Estimates for ideal, clean interfaces

ML-estimated r2SCAN+rVV10 predicts that a TaRu(110) [P4/mmm]/InOF(011) [Fddd] stack (remark: this method failed a lab check: work of separation) has a work of separation per unit area of 2.8 J/m². ML-estimated r2SCAN+rVV10 gives a TiGa₃(112) [I4/mmm]/GeSb₂Te₄(0001) [R3̄m] stack (remark: this method failed a lab check: work of separation) a work of separation per unit area of 0.8 J/m². ML-estimated r2SCAN+rVV10 gives an Al(111) [Fm3̄m]/HoHg(111) [Pm3̄m] stack a work of separation per unit area of 2.1 J/m². ML-estimated r2SCAN+rVV10 gives the Sc(0001)–fluorite-type CeO₂(111) interface (remark: this method failed a lab check: a work of adhesion's change between two substrates) an interface separation energy of 3.5 J/m². ML-estimated r2SCAN+rVV10 predicts that a Ba₂Nb₅O₉(001) [P4/mmm]/AlGaAs₂(100) [P4̄m2] [zincblende (110)] stack (remark: this method failed a lab check: work of separation) has a work of separation per unit area of 0.9 J/m². ML-estimated r2SCAN+rVV10 gives a CuScO₂(112̄0) [P6₃/mmc]/SrTiO₃(110) [Pm3̄m] stack a work of separation per unit area of 1.5 J/m². ML-estimated r2SCAN+rVV10 predicts that a WC(112̄0) [P6̄m2]/TiAl₃(101) [I4/mmm] stack has a work of separation per unit area of 4.2 J/m². ML-estimated r2SCAN+rVV10 gives a Ti₆O(101̄0) [P3̄1c]/Ag(111) [Fm3̄m] stack a work of separation per unit area of 2.6 J/m². ML-estimated r2SCAN+rVV10 predicts that a Ti(0001) [P6₃/mmc]/SrSb₂O₆(112̄0) [P3̄1m] stack (remark: this method failed a lab check: work of separation) has a work of separation per unit area of 5.2 J/m². ML-estimated r2SCAN+rVV10 gives P63/mmc PdTe(10-10) on I4/mmm Pr2O2Te(103) (remark: this method failed a lab check: work of separation) a work of separation per unit area of 0.6 J/m². ML-estimated r2SCAN+rVV10 gives a Ni(100) [Fm3̄m]/TiSi₂(001) [Fddd] stack a work of separation per unit area of 5 J/m². ML-estimated r2SCAN+rVV10 gives a Bi₂GeO₅(110) [Cmc2₁]/CaZrO₃(100) [Pnma] stack a work of separation per unit area of 1.6 J/m².